Machine-learning estimates, not calculations

* monoclinic hafnium dioxide, complex formed by a Nb dopant on a Hf site and a Zr dopant on a Hf site: ML-HSE06 E$_{bind}$ (Nb$_{\mathrm{Hf}}$[0] + Zr$_{\mathrm{Hf}}$[0] ⇌ (Nb$_{\mathrm{Hf}}$-Zr$_{\mathrm{Hf}}$)[0], positive means attraction) 0 eV